Estimates, from a fitted model

Table. ML-estimated Debye temperature [K].
YCu2Bi2Te2O4 | 220
Ca2CuZnO3S | 420
Ti3Pt0.41Au0.59 | 340
Nd0.1Ce0.9Ni1.98As2 | 300
Ba2DyMoO6 | 420
RbLaSi2Sn4 | 210
SrNiTe2 | 200
SnAsSe3 | 180